Surrogate-model predictions for real and hypothetical materials (not calculations).

With ML-r2SCAN+rVV10, we obtain for non-crystalline Al₀.₈₄Nb₀.₁₁Y₀.₀₅Ox (remark: a learned potential made the glass) an energy of formation from the elements of -3.21 eV atom⁻¹.